- ThCu2Ni2Au (Pnma), (101) surface: ML-r²SCAN work function Φ 3.94 eV
- Ba₁₂MgIn₇ (R-3, No. 148): ML-r²SCAN predicted bandgap energy 0.00 eV
- InMoO₄(O₂) (P2₁/m, No. 11), (10-2) facet, from the bulk band edges: ML-HSE valence band maximum below the vacuum level 8.72 eV
- AsScSe₃ (P2₁/m, No. 11): ML-r²SCAN+rVV10 average lattice thermal conductivity κL at 300 K without isotope scattering (Boltzmann transport equation, r2SCAN) 3.2 W m-1 K-1
- Na₂NiGaO₄ (P2₁, No. 4): ML-HSE predicted bandgap energy 2.45 eV
- SrNbSbO₆ (P-31c, No. 163), interstitial oxygen (Oᵢ): ML-r²SCAN with HSE06 band edges (remark: further charges may be stable) trap level Et − Ev (1+/0) 1.42 eV
- La₂ThGeNb₂O₁₂ (C2/c, No. 15): ML-r²SCAN static εr 22.0
- Sb₂(O₂)F₂ (C2/m, No. 12), (101) facet: ML-r²SCAN+rVV10 valence band maximum below the vacuum level 6.06 eV
- CaDy₂FeSe₅ (I4/mcm, No. 140): ML-r²SCAN ΔEf -1.71 eV/atom
- La₄AlTe₃ (Pm-3m, No. 221), (100) facet: ML-r²SCAN DFT-r2SCAN OH adsorption energy -1.72 eV
- crystalline Zr₃MoC₄/alumina gate stack, interfacial oxygen 7 nm⁻²: ML-r²SCAN (remark: a learned potential made the glass; this method failed a lab check) Φm,eff 4.38 eV
- Sr2CaTeO6 (Fm-3m): ML-HSE ion-clamped dielectric constant 3.31